{"formula": "BYF", "sg": "P-4m2", "case": "300 K", "xc": "ML-r²SCAN", "isotopically pure lattice thermal conductivity [W/(m K)]": 2.7}
{"formula": "Se1 Sr4 Te3", "sg": "Pm-3m", "xc": "ML-r²SCAN", "mean lattice thermal conductivity with one isotope of each element at 300 K by the Boltzmann equation in r2SCAN [W/(m K)]": 7}
{"formula": "Al2Te2Se", "sg": "P-4c2", "xc": "ML-r2SCAN+rVV10", "mean lattice thermal conductivity with one isotope of each element at 300 K by the Boltzmann equation in r2SCAN [W/(m K)]": 6}
{"formula": "barium ditelluride", "sg": "Imma", "case": "300 K", "xc": "ML-r2SCAN+rVV10", "isotopically pure lattice thermal conductivity [W/(m K)]": 1.2}
{"formula": "F4 H2 Te3 Th3", "sg": "P-1", "case": "300 K", "xc": "ML-r²SCAN", "isotopically pure lattice thermal conductivity [W/(m K)]": 3}
{"formula": "Ag1 As1 Ra1", "sg": "Pnma", "case": "300 K", "xc": "ML-r²SCAN", "isotopically pure lattice thermal conductivity [W/(m K)]": 1.1}
{"formula": "InGeTe3", "sg": "P-31m", "xc": "ML-r2SCAN+D4", "mean lattice thermal conductivity with one isotope of each element at 300 K by the Boltzmann equation in r2SCAN [W/(m K)]": 1.7}
{"formula": "As3 Ga1 In2", "sg": "Cmc2_1", "case": "300 K", "xc": "ML-r2SCAN+rVV10", "isotopically pure lattice thermal conductivity [W/(m K)]": 15}
{"formula": "Ag1 Ba1 Cu1 Se2", "sg": "Pnma", "case": "300 K", "xc": "ML-r²SCAN", "isotopically pure lattice thermal conductivity [W/(m K)]": 0.6}
{"formula": "Be1 Ge1 H2 O4", "sg": "C2/m", "case": "300 K", "xc": "ML-r²SCAN", "isotopically pure lattice thermal conductivity [W/(m K)]": 19}
{"formula": "As2 Fe1 Li1 S10", "sg": "Fddd", "case": "300 K", "xc": "ML-r²SCAN", "isotopically pure lattice thermal conductivity [W/(m K)]": 0.9}
{"formula": "As1 Fe4 Ga1 Ti2", "sg": "P4/mmm", "xc": "ML-r²SCAN", "mean lattice thermal conductivity with one isotope of each element at 300 K by the Boltzmann equation in r2SCAN [W/(m K)]": 38}
{"formula": "lanthanum sulfide", "sg": "R-3", "case": "300 K", "xc": "ML-r²SCAN", "isotopically pure lattice thermal conductivity [W/(m K)]": 2.9}
{"formula": "Ca1 Gd2 Se4", "sg": "Pnma", "case": "300 K", "xc": "ML-r2SCAN+rVV10", "isotopically pure lattice thermal conductivity [W/(m K)]": 1.7}
{"formula": "Mg15 O18 V2", "sg": "C2", "case": "300 K", "xc": "ML-r2SCAN+U", "isotopically pure lattice thermal conductivity [W/(m K)]": 19}
{"formula": "CoAl(BO3)2", "sg": "R-3", "case": "at 300 K", "xc": "ML-r2SCAN+U", "isotopically pure lattice thermal conductivity [W/(m K)]": 46}